Machine-learning estimates, not calculations

α-quartz germanium oxide in P3₁21, diffusion of interstitial aluminum, q = -1 / surrogate DFT-r2SCAN / migration barrier: 1.74 eV
GaN (gallium(III) nitride), V_Ga-P_Ga / surrogate DFT-HSE06 (remark: shallow levels aren't counted) / (0/−1) level's depth below the conduction band minimum: 1.55 eV